Output of a DFT surrogate for known or invented materials (not calculations):

[ML-r²SCAN+rVV10] RbTeF₅ [Pbcm, no. 57], (001) surface: ionization potential = 7.7 eV
[ML-r²SCAN] amorphous SiO₂/HfO₂ stack with an oxide layer whose cations are 75% vanadium and 25% gallium (remark: a learned potential made the glass; this method failed a lab check; the HfO2 is largely crystalline): threshold shift = -0.11 V